Estimated by a model fitted to DFT

Calculations on CoAl(110) on MoN(10−11) (δ-MoN structure) with surrogate r2SCAN+rVV10 (remark: this method has passed no lab check, and failed one on pairs that react) yield a work of separation of 3.8 J/m².